| Formula | Space group | System | Method | Defect formation enthalpy ΔHf [eV] |
|---|---|---|---|---|
| monoclinic Al3As7In2Mn2 | Pm | neutral arsenic-site vacancy, As-rich chemical potentials | ML-r2SCAN+rVV10 | 1.82 |